Rough figures, taken from calculations and perturbed at random.

Estimated lowest energy found relative to the nearest pair (charge -1, 4.22 Å apart) for N on O's site next to Si on Hf's site in HfO2 (Pca21) (approximate DFT-r2SCAN): about 0.31 eV.
The lowest energy found relative to the nearest pair (charge 0, 4.71 Å apart) obtained with approximate DFT-r2SCAN for F at the O position complexed with N at the O position (F_O–N_O) in tetragonal rutile tin dioxide is about 0.48 eV.
The value we adopt for the approximate DFT-r2SCAN lowest energy found relative to the nearest pair (charge -2, 4.71 Å apart) of Be at the Al position complexed with C at the As position (Be_Al–C_As) in aluminum arsenide (AlAs) is about -0.6 eV.
Approximate DFT-r2SCAN puts the lowest energy found relative to the nearest pair (charge -1, 3.61 Å apart) for B on C's site next to Ge on Si's site in 4H-SiC (P63mc) at 0.19 eV.
The approximate DFT-r2SCAN lowest energy found relative to the nearest pair (charge +1, 3.85 Å apart) for Sb on Si's site next to Sn on Si's site in diamond cubic Si (Fd-3m) is about -0.15 eV.
[approximate DFT-r2SCAN] The lowest energy found relative to the nearest pair (charge +2, 3.43 Å apart) for Cl on O's site next to Si on Al's site in α-Al2O3 (R-3c) is about -0.25 eV.
In this work, the lowest energy found relative to the nearest pair (charge -2, 4.19 Å apart) for Ca at the Y position complexed with N at the O position (Ca_Y–N_O) in cubic yttrium oxide at the approximate DFT-r2SCAN level is -0.36 eV.
The approximate DFT-r2SCAN lowest energy found relative to the nearest pair (charge -1, 4.59 Å apart) for C at the O position complexed with Ta at the Hf position (C_O–Ta_Hf) in ferroelectric orthorhombic hafnium oxide is about 1.0 eV.
